orthorhombic Pd6AsP (Amm2) was studied in ML-r2SCAN, where its reflectivity at 550 nm equals 51.9 %. Within ML-r2SCAN, tetragonal BaNi4In3 (P4/mmm) is found to have a speed of longitudinal sound waves of 3.65 km s⁻¹. monoclinic MgP2O6 (C2/c) was studied in ML-r2SCAN, where its second-order elastic constant C13 equals 43 GPa. tetragonal TiRh5Pd2 (I-4) was studied in ML-r2SCAN (remark: probably metallic, and in good metals electrons carry most of the heat), where its κ_min equals 1.15 W/m·K. Mg5Zn6Ga6Pd2N12 (P4/mmm) was studied in ML-r2SCAN, where its Poisson's coefficient ν equals 0.278. face-centered cubic Al(111)/orthorhombic V3B4(001) was studied in ML-r2SCAN+rVV10, where its contact potential across the interface equals 0.05 eV. Within ML-r2SCAN, Ti2Ga (P4/nmm) is found to have a second-order elastic constant C33 of 196 GPa. Within ML-r2SCAN, monoclinic Ni3Sn5Sb (P2/m) (remark: probably metallic, and in good metals electrons carry most of the heat) is found to have a κ_min of 0.635 W/m·K. Within ML-r2SCAN, LiNi3Pt4 (I4/mmm) is found to have a volume dependence of the magnetic moment, ∂ln m/∂ln V of 0.82. Within ML-r2SCAN, monoclinic Cu7Au3Mg4 (C2/m) is found to have a lightness (L*) of 87.4. monoclinic Rb3K2ClO6 (C2/m) was studied in ML-r2SCAN, where its valence-band density-of-states effective mass equals 17.0 m_0. HfZr6Zn2Fe2Rh5 (P-1) was studied in ML-r2SCAN, where its C_abs/V of a small sphere in water (700–1350 nm) equals 4.59 μm²/μm³.